Machine-learning estimates for materials that may not exist (not simulated directly):

Q: What does ML-r²SCAN give for Pd9Sc2Sn (P4/mmm)?
A: The plasma frequency is 3.5 eV.